Learned estimates of DFT results:

Crystal; Symmetry; Theory; Interband ε_2 at 5 eV
Au3Mg6Sr2; P-62m; ML-r²SCAN; 2.80